Estimated by a model fitted to DFT

[surrogate HSE06] crystalline InGaZnO4, with Ga and Zn ordered in rows, H interstitial in charge state -1: migration barrier = 0.9 eV
[estimated HSE06] diamond (carbon), Ni interstitial neighboring the vanadium interstitial: E_bind (Niᵢ• + vanadiumᵢ• → (Niᵢ-vanadiumᵢ)••, energy cost of separating the pair) = 0.71 eV
[ML-HSE06] corundum (Al2O3), complex of Mo occupying one Al site and substitutional Hf on the Al site at nearest-neighbour separation: pair binding energy at total charge -1 = 1.64 eV
[ML-predicted HSE06] α-GaN, extra, interstitial H atom beside La on the Ga site (remark: shallow levels aren't counted): ε(+1/-1) referenced to the valence band edge = 2.93 eV
[ML-predicted r2SCAN] SiC (F-43m), vacancy-mediated niobium diffusion, 3C, on Si's site, paired with a vacancy of Si, charge 0: long-range migration barrier = 4.5 eV
[ML-predicted HSE06] bixbyite In2O3, Ca on In's site next to Ti on In's site: binding energy for all-neutral constituents = 2.56 eV
[ML-HSE06] polar orthorhombic HfO2, lutetium atom occupying a hafnium site paired with a Sn_Hf substitution (remark: shallow levels aren't counted): thermodynamic charge transition level (0/-1) from the valence band = 0.65 eV
[ML-HSE06] BeO, Zr on Be moving with a neighbouring V_Be with charge 0, wurtzite: migration energy = 2.47 eV
[ML-estimated r2SCAN] LaAlO3 (R-3c), Hf migration by the interstitial mechanism, rhombohedral, charge +2: long-range migration barrier = 1.82 eV
[ML-estimated HSE06] h-BN (P63/mmc), C on N's site next to Si on B's site (remark: shallow levels aren't counted): transition level above valence band (0/-1) = 4.93 eV
[ML-predicted HSE06] TiO2 (I41/amd), Ta_Ti + V_Ti complex carrying total charge -3, anatase: migration barrier = 2.95 eV
[ML-predicted HSE06] Si2N2O (Cmc21), S on N's site next to Sn on Si's site (remark: shallow levels aren't counted): ε(-1/-3) above the valence band maximum = 6.19 eV
[estimated r2SCAN] GaP, Te_P–V_P complex in the +2 charge state, zinc-blende: rate-limiting migration barrier = 2.98 eV
[ML-predicted r2SCAN] monoclinic ZrO2, interstitially diffusing Si [+2]: kinetic barrier to long-range diffusion = 2.48 eV
[surrogate r2SCAN] orthorhombic YF3, vacancy-assisted N on F sites (with V_F) carrying total charge -1: migration energy = 0.86 eV
[ML-predicted HSE06] silicon, one Ta atom in place of a host Si atom directly beside a single C interstitial (remark: shallow levels aren't counted): transition level for 0/-1 relative to the VBM = 0.87 eV
[ML-predicted HSE06] α-quartz SiO2 (P3221), Re replacing a Si atom paired with a F atom at an interstitial site (remark: shallow levels aren't counted): distance of the -1/-2 level below the conduction band = 0.5 eV
[ML-estimated HSE06] 2H-WS2, C occupying one S site in the first coordination shell of Al occupying one W site: energy lowering upon pairing, Al_W(-1) + C_S(0) → Al_W–C_S(-1) = 0.35 eV
[ML-predicted HSE06] wurtzite AlN, vacancy of Al next to interstitial Ni: binding energy (attraction positive) for v_Al(-2) + Ni_i(+1) → v_Al–Ni_i(-1) = 4.08 eV
[surrogate HSE06] zinc-blende AlAs, complex of Se substituting for As and Si substituting for Al: binding energy (Fermi level at the valence band's top) = -0.6 eV
[ML-predicted HSE06] β-Ga2O3, Ta substituting for Ga and the W-on-Ga substitution on neighbouring sites (remark: shallow levels aren't counted): +3/+2 level relative to the VBM = 2.81 eV
[ML-HSE06] zircon-type HfSiO4, complex of the La_Hf substitutional defect and an interstitial Ni atom at nearest-neighbour separation: complex binding energy for total charge 0 = 0.62 eV
[ML-predicted HSE06] 2H-WSe2 (P63/mmc), substitutional Lu on the W sublattice paired with Lu substituting for W: complex binding energy for total charge -3 = -0.48 eV
[ML-predicted HSE06] CuAu-I ordered InGaAs2, nearest-neighbour configuration of Ca occupying one In site and one Al atom in place of a host Ga atom, an ordered alloy: binding energy evaluated at mid-gap = -0.07 eV